# Machine-learning estimates for known or invented materials (not first-principles results)

ML-r2SCAN with HSE06 band edges run on monoclinic Cs3HS2O8 in C2/m, cesium antisite on the sulfur site (remark: further charges may be stable) finished: (+1/0) level relative to the valence band maximum = 2.20 eV
ML-r2SCAN+rVV10 run on orthorhombic ordered Mg0.75Cd0.25SnAs2 in Pmm2 finished: modulus of elasticity in shear = 24.6 GPa
ML-r2SCAN+rVV10 run on triclinic SrAg6Bi3Ir2 in P1, paired Ir-on-Sr and Sr-on-Ir antisites, charge: 0 finished: total energy change on exchanging the positions of two nearby atoms = 2.68 eV
ML-r2SCAN+U and HSE06 run on monoclinic InWO4 in C2/m finished: εs = 24.9
ML-r2SCAN+rVV10 run on Re(10-10)/PtS2 monolayer finished: work per unit area to rigidly separate the interface = 4.49 J/m²
ML-HSE06 with spin–orbit coupling run on AlxGa1−xAs (x = 0.8125)–AlxGa1−xAs (x = 0.25) heterointerface, coherently strained to (001)-oriented GaAs0.75P0.25 (remark: this method failed a lab check) finished: band offset VBM(Al0.8125Ga0.1875As) − VBM(Al0.25Ga0.75As) = -0.33 eV
an ML model of the study of a defect (r2SCAN+rVV10, against HSE06's band edges) run on monoclinic CuGaGe2P4 in Pc, cobalt interstitial (remark: further charges may be stable) finished: defect formation energy E_f (EF at midgap, most favorable chemical potentials) = 2.67 eV
ML-r²SCAN run on largely disordered W3La/amorphous SiO2 stack (remark: a learned potential made the glass) finished: unrelaxed Wad = 2.94 J/m²